Rough figures, taken from calculations and perturbed at random

HfO2 (space group Pca21), complex of Zr in place of one Hf atom and a Zr_Hf substitution by approximate HSE06 -> thermodynamic 0/-1 level above the valence band 5.47 eV